Approximate values from a learned model for possibly hypothetical materials (not first-principles results).

tetragonal Mg<sub>3</sub>Zn<sub>9</sub>As<sub>3</sub>PtRh<sub>14</sub> [P4/mmm] was studied in ML-r2SCAN, where its cohesive energy of the solid equals 4.09 eV per atom.